Surrogate-model predictions

We ran ML-estimated r²SCAN+rVV10 on P4/mmm MnIr(110) on I4/mmm La2O2Te(101) (remark: this method failed a lab check: work of separation) and found that its work of interfacial separation is 1.28 J m-2.

We ran ML-estimated r²SCAN+rVV10 on P-6m2 LiPd(10-10) on I4/m Ti5Se4(100) and found that its work of interfacial separation is 1.82 J m-2.